Output of a DFT surrogate for possibly hypothetical materials (not simulated directly)

Calculations on the crystalline MoBaC$_{2}$–a-Al$_{2}$O$_{3}$ interface with ML-r²SCAN (remark: a learned potential made the glass) yield an unrelaxed work of separation of 2.01 J m-2. Calculations on the largely disordered Pt$_{3}$Y–a-HfO$_{2}$ interface, interfacial oxygen 7 nm⁻² with ML-r²SCAN (remark: a learned potential made the glass) yield an unrelaxed work of separation of 3.61 J m-2. Calculations on ReTc on amorphous HfO2 with ML-r²SCAN (remark: a learned potential made the glass) yield an unrelaxed work of separation of 2.66 J m-2. With ML-r²SCAN, we obtain for the Ti–a-ZrO$_{2}$ interface (remark: a learned potential made the glass) an unrelaxed work of separation of 4.85 J m-2. Calculations on Lu3Ta on amorphous SiO2 with ML-r²SCAN (remark: a learned potential made the glass) yield an unrelaxed work of separation of 3.52 J m-2. Calculations on the crystalline W$_{3}$MoN$_{4}$–a-HfSiO$_{4}$ interface, interfacial oxygen 7 nm⁻² with ML-r²SCAN (remark: a learned potential made the glass) yield an unrelaxed work of separation of 2.29 J m-2. Calculations on the Cu$_{3}$Lu–a-Al$_{2}$O$_{3}$ interface with ML-r²SCAN (remark: a learned potential made the glass) yield an unrelaxed work of separation of 2.34 J m-2. With ML-r²SCAN, we obtain for crystalline RuMo on amorphous Al2O3 with 4.5 O/nm² between them (remark: a learned potential made the glass) an unrelaxed work of separation of 2.03 J m-2. Calculations on the Os$_{3}$Cr–a-ZrO$_{2}$ interface with ML-r²SCAN (remark: a learned potential made the glass) yield an unrelaxed work of separation of 2.59 J m-2. Calculations on Sr3Ca on amorphous ZrO2 with ML-r²SCAN (remark: a learned potential made the glass) yield an unrelaxed work of separation of 3.11 J m-2. With ML-r²SCAN, we obtain for the V$_{3}$Pt–a-HfO$_{2}$ interface (remark: a learned potential made the glass) an unrelaxed work of separation of 3.18 J m-2. With ML-r²SCAN, we obtain for the Hf$_{3}$Ta–a-SiO$_{2}$ interface (remark: a learned potential made the glass) an unrelaxed work of separation of 3.39 J m-2.